# Machine-learning estimates for real and hypothetical materials

Calculations on HgK2Po (#225) with ML-r2SCAN+rVV10 yield a hole effective mass mp* of 0.81 m_0.

With ML-DFT (r2SCAN), we obtain for the (302) surface of LiScSiS4 (Pnma) a γ_surf of 0.48 J m-2.

Calculations on GaMn2Na5F12 (#2) with ML-HSE06, on the structure from r2SCAN+U yield an ion-clamped dielectric constant of 2.01.

Calculations on a cubic YMg (111)/cubic K2Pt (111) stack with ML-r2SCAN+rVV10 (remark: this method failed a lab check) yield an interface separation energy of 1.27 J m-2.

With ML-hybrid DFT (HSE06), we obtain for In10Ga3Ag9Hg3Bi4Te14 (P-43m) a predicted Eg of 0.16 eV.

With ML-r2SCAN with HSE06 band edges, we obtain for a Sb substitutional on C (SbC) in CaB2C2 (#64) (in the growth that favours it most) (remark: further charges may be stable) an energy of defect formation with the Fermi level at the gap centre of 4.15 eV.

With ML-DFT (r2SCAN), we obtain for a (011) slab of Cu2KAsS4 (#57) an ionization potential of 4.32 eV.

Calculations on RbCsSiTe2S (#12) with ML-r2SCAN+rVV10 yield a predicted Eg of 2.12 eV.

With ML-DFT (r2SCAN), we obtain for Ca3Mg8In (R3m) a heat of formation of -0.13 eV/atom.

Calculations on ScIr2 on AlSb(001) with ML-r2SCAN with HSE06 band edges (remark: this method failed a lab check) yield an electron injection barrier of 0.86 eV.

Calculations on Cu2P2O7 (#2) with ML-DFT (r2SCAN) (remark: without LO-TO splitting) yield a highest phonon wavenumber at q = 0 (without LO–TO splitting) of 1198 1/cm.

Calculations on non-crystalline Se0.73Si0.18Ga0.09 with an ML model of a learned potential yield a volumetric mass density of 3.63 g/cc.

Calculations on Mo2N (100) with a Cd (0001) overlayer with ML-r2SCAN+rVV10 (remark: this method failed a lab check) yield a work of interfacial separation per unit area of 1.88 J m-2.

With ML-DFT (r2SCAN), we obtain for the LaSn3/Ge (111) metal-semiconductor junction a specific interface energy γi of 0.18 J m-2.

Calculations on Li in Al at 800 K with ML-DFT (r2SCAN) yield a free energy of grain boundary segregation of -0.21 eV.

Calculations on W2Lu5SrO12Cl5 (#2) with ML-r2SCAN+rVV10 yield a heat of formation of -3.16 eV/atom.